Estimates, from a fitted model

Columns: ML-estimated band gap [eV]; ML-estimated static dielectric constant; ML-estimated melting temperature T_m [K]; ML-estimated Debye temperature Θ_D [kelvin]; ML-estimated shear modulus [gigapascals]
InAs₀.₇₅P₀.₂₅ | 0.59 15 1200 253 30.2
Ba₀.₇₅Ca₀.₂₅CeN₂ | 1.7 32 1900 327 49.6
Cd₀.₉₉Ga₀.₀₁O | 2.5 18 1600 340 47.9
In₁.₂₅Sc₀.₇₅NiS₄ (space group Fd3̄m, no. 227) | 1.2 16 1400 291 28.9
Mg₆MnSb₆S₂₀ | 1.7 18 960 261 19.4
Tl2NiSiTe4 | 0.53 29 920 137 11.0
Ho0.1Tm0.9VO4 | 3.7 11 2000 422 55
GdPdTeS | 0.8 19 1500 200 25.4